SrSiS3 (P-31m, no. 162)
functional: ML-DD-r²SCANH with spin-orbit coupling
difference between the lowest direct and fundamental band gaps (E_dir − E_g) in DD-r2SCANH: 0.169 eV

Ba6MgF14 (R-3, no. 148)
functional: ML-r2SCAN
m_e*[001]: 0.56 m₀